Estimates, from a fitted model

Columns: ML-estimated bandgap [eV]; ML-estimated formation enthalpy [eV/at.]
Bi0.0396Sb0.0004Te0.06Pb0.98Se0.98 is 0.21 -0.47
Dy<sub>3</sub>ScS<sub>6</sub> (Cmc2<sub>1</sub>) is 2.03 -2.32
CrZn<sub>2</sub>O<sub>5</sub> is 2.26 -1.72
Be3Te4Hg is 1.92 -0.36
germanium antimonide is 0.63 -0.02
In<sub>0.92</sub>V<sub>0.08</sub>GaS<sub>3</sub> is 2.55 -0.86
LiCu<sub>3</sub>AsS<sub>4</sub> is 1.90 -0.44
Na<sub>6</sub>VClO<sub>5</sub> is 3.78 -2.11